Machine-learning estimates, not calculations

Formula  System  Functional  Remark  Result
GaSb-I  Se occupying one Sb site as a nearest neighbour of a single Co interstitial  ML-estimated HSE06  shallow levels aren't counted  location of ε(+2/0) above the valence band edge 0.6 eV
Al2O3  As_O-V_O pair [-1], corundum  ML-r2SCAN  -  activation energy for migration 4.82 eV